Machine-learning estimates for real and hypothetical materials (not first-principles results)

With ML-r²SCAN+rVV10 with HSE06 band edges, we obtain for the point defect Zn(Cd) in ordered CdSe0.25S0.75 (Pmn2_1, no. 31) (at the chemical potential limit most favorable to the defect) (remark: further charges may be stable) an E_form (EF at midgap) of 0.08 eV.
With an ML model of the study of a defect (r²SCAN, against HSE06's band edges), we obtain for the point defect N(Se) in Mg8Se7O (F-43m, no. 216) (remark: further charges may be stable) a defect formation energy at mid-gap under the most favorable growth conditions of 1.75 eV.
With ML-r²SCAN with HSE06 band edges, we obtain for the point defect Y(Ti) in Al2TiO5 (aluminum titanate) (Cmcm, no. 63) (at the chemical potential limit most favorable to the defect) (remark: further charges may be stable) an E_form (EF at midgap) of 2.21 eV.
Calculations on interstitial H in K3Pd2ClF6 (R-3c) (in the growth that favours it most) with ML-r²SCAN with HSE06 band edges (remark: further charges may be stable) yield an E_form (EF at midgap) of 1.57 eV.
With ML-r²SCAN+rVV10 with HSE06 band edges, we obtain for the point defect Be(Sn) in BeSnAs2 (I-42d, no. 122) (at the chemical potential limit most favorable to the defect) (remark: further charges may be stable) an E_form (EF at midgap) of 0.41 eV.
Calculations on the point defect V(Ti) in Zn2Ti5O12 (R3m, no. 160) (at the chemical potential limit most favorable to the defect) with ML-r²SCAN with HSE06 band edges (remark: further charges may be stable) yield an E_form (EF at midgap) of 3.76 eV.
Calculations on the point defect Mg(Cu) in CuGeNbS (R3m, no. 160) (at the chemical potential limit most favorable to the defect) with ML-r²SCAN with HSE06 band edges (remark: further charges may be stable) yield an E_form (EF at midgap) of 1.33 eV.
Calculations on the point defect V(Nd) in Nd6WO12 (R-3, no. 148) (at the chemical potential limit most favorable to the defect) with ML-r²SCAN with HSE06 band edges (remark: further charges may be stable) yield an E_form (EF at midgap) of 3.09 eV.